## Ba4GaGeAs4S13 (C2/c), temperature: 300
ML-r2SCAN+rVV10 results
isotopically pure average lattice thermal conductivity at room temperature (r2SCAN, BTE): 0.62 W m⁻¹ K⁻¹

## ZnH2P2O7 (C2/c)
ML-DFT (r2SCAN) results
isotopically pure average lattice thermal conductivity at room temperature (r2SCAN, BTE): 3.00 W m⁻¹ K⁻¹

## Mg2SnO4 (magnesium orthostannate) (C2/m)
ML-DFT (r2SCAN) results
isotopically pure average lattice thermal conductivity at room temperature (r2SCAN, BTE): 18.1 W m⁻¹ K⁻¹

## Rb2Si2S5 (C2/c), temperature: 300 K
ML-r2SCAN+rVV10 results
lattice thermal conductivity without isotope scattering: 0.56 W m⁻¹ K⁻¹

## V3Fe2CoO12 (P-1), temperature: 300 K
ML-DFT (r2SCAN) results
lattice thermal conductivity without isotope scattering: 2.62 W m⁻¹ K⁻¹

## CaCrF5 (P2_12_12_1), temperature: 300 K
ML-r2SCAN+U results
lattice thermal conductivity without isotope scattering: 1.62 W m⁻¹ K⁻¹

## BaHo2Te4 (Pnma), temperature: 300 K
ML-r2SCAN+rVV10 results
lattice thermal conductivity without isotope scattering: 1.76 W m⁻¹ K⁻¹

## CaBiO3 (P2_1/c), temperature: 300
ML-DFT (r2SCAN) results
isotopically pure average lattice thermal conductivity at room temperature (r2SCAN, BTE): 1.86 W m⁻¹ K⁻¹

## Hf2InSnS8 (C2/c), temperature: 300
ML-DFT (r2SCAN) results
isotopically pure average lattice thermal conductivity at room temperature (r2SCAN, BTE): 2.66 W m⁻¹ K⁻¹

## Sc2Zn3SnSe4S3 (I4mm), temperature: 300 K
ML-r2SCAN+rVV10 results
lattice thermal conductivity without isotope scattering: 2.42 W m⁻¹ K⁻¹

## Sr2NbBiO6 (P21/c)
ML-DFT (r2SCAN) results
isotopically pure average lattice thermal conductivity at room temperature (r2SCAN, BTE): 1.78 W m⁻¹ K⁻¹

## MgCa4O5 (I-4), temperature: 300 K
ML-DFT (r2SCAN) results
lattice thermal conductivity without isotope scattering: 13.3 W m⁻¹ K⁻¹